These calculated values have been blurred a little, so none is exact.

The value we adopt for the approximate r2SCAN+rVV10 with HSE06 band edges p-SBH of I4/mcm CuAl2(110) on P42/mnm NiF2(101) (remark: this method failed a lab check: a barrier's change between two metals on one substrate) is 2.9 eV.
Question: For the interface of GaAs0.875P0.125 with AlAs grown on GaAs(001), what is the ΔEc (AlAs relative to GaAs0.875P0.125) in approximate HSE06+SOC? Answer: 0.00 eV.
Approximate DFT (r2SCAN) puts the lowest energy found relative to the nearest-neighbour configuration for defects 5.13 Å apart in charge state +2 for the Si_In–Zr_In center in c-In2O3 at 0.11 eV.
Turning to the Ca_Al–O_N center in wurtzite AlN (P63mc, hexagonal), the approximate PBE0 binding energy Eb for Ca_Al′ + O_N• → (Ca_Al-O_N)× (isolated defects minus complex) amounts to 1.3 eV.
For carbon occupying Ge or Si lattice sites at the interface of Si0.75Ge0.25 on (001)-oriented silicon (1.69×10¹⁴ per cm²) (remark: the alloy is an ordered stand-in), the ΔE_seg (Si0.75Ge0.25 bulk → interface) at the approximate DFT (r2SCAN) level of theory is about -0.08 eV.
Within the approximate hybrid DFT (HSE06) approximation, the ΔE_seg (GaAs bulk → interface) for Ga- or In-site Si at the In0.25Ga0.75As-on-GaAs(001) interface (1.56×10¹⁴ per cm²) takes the value about 0.02 eV.
Method: approximate DFT (r2SCAN); property: lowest energy found relative to the nearest-neighbour configuration for defects 5.68 Å apart in charge state +1; structure: the C_Ge–P_Ge center in diamond-cubic Ge (Fd-3m, cubic); value: -0.37 eV.
The approximate DFT (r2SCAN) number for the relative energy when substituting for Si in the first Si atomic layer (main interface site = 0) of selenium occupying Ge or Si lattice sites at the interface of Si0.5Ge0.5 on (110)-oriented silicon (1.19×10¹⁴ per cm²) (remark: the alloy is an ordered stand-in) is 0.06 eV.
With approximate hybrid DFT (HSE06), the binding energy Eb for neutral pair from neutral constituents (isolated defects minus complex) for the Hf_Al–N_O center in theta-Al2O3 is about 3.64 eV.
Result for the As_N–V_N center in hexagonal GaN, approximate hybrid DFT (HSE06) level, binding energy Eb for As_N× + V_N× → (As_N-V_N)× (isolated defects minus complex): 0.72 eV.
For the Ca_Zr–Ca_Zr center in monoclinic ZrO2 (remark: the host may rearrange around Ca_Zr–Ca_Zr(0); the host may rearrange around Ca_Zr(0)), the binding energy Eb for neutral pair from neutral constituents (isolated defects minus complex) at the approximate hybrid DFT (HSE06) level of theory is 0.69 eV.
